Properties predicted by machine learning:

When a (0 0 1)-oriented La2ZnGe3 surface (Fmmm) is calculated with ML-DFT-r2SCAN, the γ_surf is 0.90 J/m^2. When the Cd(0001)/Ti-terminated TiB2(0001) interface is calculated with ML-r²SCAN+rVV10 (remark: this method failed a lab check), the interface separation energy is 3.02 J/m^2. When C2H3K2O5P (P21/c) is calculated with ML-r²SCAN+rVV10, the shear modulus G is 14.7 GPa. When NbPtSi on Si(111) is calculated with ML-DFT-r2SCAN, the interface energy is 0.91 J/m^2. We ran ML-DFT-r2SCAN on a neutral S vacancy in La2Pd2S (P-3m1) (S-rich) and found that its defect formation energy is 4.78 eV. When ScTiCo4 (P-4) is calculated with ML-DFT-r2SCAN, the ħω_p is 2.97 eV. When RbInAs (C2/m) is calculated with ML-r²SCAN+rVV10, the effective mass (holes) is 0.68 m0. When Fr3Ge3SbSi2O14 (P-1) is calculated with ML-DFT-HSE06, the predicted band gap is 4.93 eV. When Np3Sc2InN8 (R3m) is calculated with ML-r²SCANh, the static relative permittivity is 27.9. When a (0 1 0)-oriented Ta5Ge4N4 surface (Cmmm) is calculated with ML-DFT-r2SCAN, the r2SCAN-calculated adsorption energy E_ads for OH is -0.38 eV. We ran ML-r²SCAN+rVV10 on the Mg_S + S_Mg antisite pair in BaCa2Mg9ZnS13 (P42_12) (charge: 0) and found that its energy required to interchange two atoms on nearby lattice sites is 6.72 eV. We ran ML-r²SCAN+U on Cu2NiMn3O8 (C2/m) and found that its enthalpy of formation is -1.53 eV atom⁻¹.